These calculated values have been blurred a little, so none is exact.

The approximate r2SCAN data give the three-dimensional diffusion barrier (upper limit) for S<sub>i</sub> diffusion in ordered crystalline indium gallium zinc oxide (net charge 0) as about 1.88 eV.
Method: approximate HSE06 + spin-orbit coupling; property: conduction band offset E<sub>c</sub>(second layer) − E<sub>c</sub>(first layer); structure: InP/In0.9375Al0.0625As0.25P0.75 on InP(110); value: about -0.02 eV.
In the case of a Si-site vacancy (VSi) in α-quartz silicon(IV) oxide, the metastable E<sub>c</sub> − ε(0/-) from approximate HSE06 is about 2.64 eV.
[approximate HSE06] The energy change on moving the impurity from bulk silicon to the interface for lead occupying Ge or Si lattice sites at the interface of Si<sub>0.5</sub>Ge<sub>0.5</sub> on (110)-oriented silicon (1.19×10¹⁴/cm²) (remark: the alloy is an ordered stand-in) is -0.05 eV.
For thallium occupying Ge or Si lattice sites at the interface of germanium on (001)-oriented silicon (1.69×10¹⁴/cm²), the approximate HSE06 energy change on moving the impurity from bulk silicon to the interface is about -0.4 eV.
In the case of Cl<sub>i</sub> diffusion in 4H-carborundum (singly negative), the migration energy in the (0 0 1) plane from approximate HSE06 is 1.32 eV.
Within approximate r²SCAN (VASP, relaxed), the electron SBH shift for the P-doped a-Ti<sub>0.50</sub>Ge<sub>0.50</sub>/Ge contact (sample 2, dopant on Ge site 1 in plane 2, with 4 Ge neighbors) comes to about -0.25 eV.
The predicted valence band offset E<sub>v</sub>(bottom layer) − E<sub>v</sub>(top layer) for CdI2 on Cu2WS4 (remark: this method failed a lab check: barrier for holes), using approximate r²SCAN+rVV10 with HSE06 band edges, is 0.2 eV.
Approximate HSE06 predicts the metastable E<sub>c</sub> − ε(2+/+) for Ge on Ga's site next to a vacancy of O in beta-Ga2O3 (C2/m) to be about 2.57 eV.
Modelling Bi2Se3 on MoSi2N4 (remark: this method failed a lab check: barrier for holes) with approximate r²SCAN+rVV10 with HSE06 band edges, one finds that the valence band offset E<sub>v</sub>(bottom layer) − E<sub>v</sub>(top layer) is 0.26 eV.
For Ir<sub>3</sub>Sr/a-SiO<sub>2</sub> (remark: a learned potential made the glass), approximate r2SCAN gives the unrelaxed work of separation as 1.5 J m-2.
Density functional theory with approximate HSE06 puts the E<sub>seg</sub> (relative to bulk Si<sub>0.5</sub>Ge<sub>0.5</sub>) for Be in place of Ge or Si at the interface of Si0.5Ge0.5 on Si(001) (1.69×10¹⁴ per cm²) (remark: the alloy is an ordered stand-in) at 0.1 eV.
The table lists the approximate r²SCAN with HSE06 band edges n-type barrier height for the ScPd/F-terminated diamond(100) interface (remark: this method failed its lab check) as about 0.45 eV.
According to approximate r2SCAN, the energy change on moving the impurity from bulk germanium to the interface for tellurium occupying Ge or Si lattice sites at the interface of germanium on (001)-oriented silicon (1.69×10¹⁴/cm²) equals -0.20 eV.
